Within ML-r²SCAN, the a-SiO₂/a-HfO₂ heterostructure with a ternary oxide interlayer of 75 cation% Ge and 25 cation% V (remark: a learned potential made the glass; this method failed a lab check; the HfO2 is largely crystalline) is found to have a threshold shift of -0.131 V.